Estimated by a model fitted to DFT

At the surrogate r²SCAN+rVV10 level, a R-3 Pd<sub>20</sub>Te<sub>7</sub>(01-12)/P6/mmm ThNi<sub>2</sub>(10-10) junction shows a separation work of 3.16 J m-2.
According to surrogate r²SCAN+rVV10, a P-3m1 MgI<sub>2</sub>(01-11)/Pmna PdP<sub>2</sub>O<sub>6</sub>(210) junction has a separation work of 1.39 J m-2.
According to surrogate r²SCAN+rVV10, a P6<sub>3</sub>/mmc NbSe<sub>2</sub>(0001)/P4/nmm ZrSiS(001) junction has a separation work of 0.34 J m-2.
According to surrogate r²SCAN+rVV10, a P-3m1 Ta<sub>2</sub>C(01-11)/P6/mmm NbAu<sub>2</sub>(11-20) junction has a separation work of 3.77 J m-2.
According to surrogate r²SCAN+rVV10, a P6<sub>3</sub>/mmc Mo<sub>2</sub>GaC(10-12)/P-3m1 Ti<sub>2</sub>O(10-10) junction has a separation work of 5.41 J m-2.
According to surrogate r²SCAN+rVV10, Cmcm CaTi2O4(001) on Fm-3m YH2(110) has a separation work of 1.6 J m-2.
At the surrogate r²SCAN+rVV10 level, a P6<sub>3</sub>/mmc Ta<sub>2</sub>GaC(0001)/R-3c LaAlO<sub>3</sub>(0001) junction (remark: this method failed a lab check: work of separation) shows a separation work of 1.26 J m-2.
According to surrogate r²SCAN+rVV10, a F-43m SiC(111)B/Fm-3m CaF<sub>2</sub>(111) junction has a separation work of 0.65 J m-2.
At the surrogate r²SCAN+rVV10 level, an I4/mmm Pa(110)/Pnma SrSnO<sub>3</sub>(001) junction (remark: this method failed a lab check: work of separation) shows a separation work of 5.03 J m-2.
At the surrogate r²SCAN+rVV10 level, a Pm-3m HfRu(111)/I4/mmm WSi<sub>2</sub>(110) junction shows a separation work of 4.99 J m-2.
According to surrogate r²SCAN+rVV10, an I4<sub>1</sub>md NbP(103)/P4/mmm TiAl(001) junction has a separation work of 4.7 J m-2.
At the surrogate r²SCAN+rVV10 level, P63/mmc Mg(10-10) on F-43m YNiBi(110) (remark: this method failed a lab check: work of separation) shows a separation work of 1.38 J m-2.
According to surrogate r²SCAN+rVV10, an Im-3m V(100)/R-3m NaInS<sub>2</sub>(10-11) junction (remark: this method failed a lab check: work of separation) has a separation work of 2.55 J m-2.
According to surrogate r²SCAN+rVV10, P4/mbm Nb3B2(100) on R-3m SrNiF6(11-20) (remark: this method failed a lab check: work of separation) has a separation work of 4.59 J m-2.
At the surrogate r²SCAN+rVV10 level, an I4/mcm Mo<sub>2</sub>B(001)/Cmcm YGe(111) junction shows a separation work of 3.47 J m-2.
At the surrogate r²SCAN+rVV10 level, I4/mcm Hf2Si(101) on P4/nbm BaAl2Te4(100) (remark: this method failed a lab check: work of separation) shows a separation work of 1.51 J m-2.
At the surrogate r²SCAN+rVV10 level, a P-3m1 Ti<sub>2</sub>O(01-11)/Fd-3m ZnAl<sub>2</sub>O<sub>4</sub>(100) junction (remark: this method failed a lab check: work of separation) shows a separation work of 3.22 J m-2.
At the surrogate r²SCAN+rVV10 level, a Fm-3m GdSb(100)/F-43m ScNiBi(100) junction (remark: this method failed a lab check: work of separation) shows a separation work of 1.89 J m-2.
According to surrogate r²SCAN+rVV10, a P-3m1 MgCl<sub>2</sub>(0001)/P-3m1 Ac<sub>2</sub>O<sub>3</sub>(01-11) junction has a separation work of 0.51 J m-2.
At the surrogate r²SCAN+rVV10 level, a P6<sub>3</sub>/mmc Zn(10-10)/Pm-3m HoMg(110) junction shows a separation work of 2.12 J m-2.
According to surrogate r²SCAN+rVV10, a Pm-3m ScRh<sub>3</sub>(111)/Pm-3m HfIr<sub>3</sub>(111) junction has a separation work of 5.43 J m-2.
At the surrogate r²SCAN+rVV10 level, a Pm-3m Mg<sub>3</sub>NF<sub>3</sub>(100)/Fm-3m KBr(100) junction shows a separation work of 0.34 J m-2.
According to surrogate r²SCAN+rVV10, a P6<sub>3</sub>/mmc MoTe<sub>2</sub>(0001)/F-43m BeSe(111)A junction has a separation work of 0.4 J m-2.
At the surrogate r²SCAN+rVV10 level, a C2/m Nb<sub>6</sub>C<sub>5</sub>(11-1)/Fm-3m Co(100) junction shows a separation work of 3.4 J m-2.